ML-r²SCAN+rVV10 gives body-centered tetragonal In(001) grown on InSe(0001) (P$\bar{6}$m2) (remark: this method failed a lab check) a work of separation of 0.3 J m-2.